Q: What does ML-r2SCAN+rVV10 give for BiAlSe in P2$_{1}$/m?
A: The highest lattice vibrational frequency is 398 cm⁻¹.